Values estimated by a neural network for known or invented materials.

amorphous Si87Y10Mo3 oxynitride with 61% N was studied in ML-r²SCAN (remark: a learned potential made the glass), where its zero-frequency dielectric constant equals 8.7.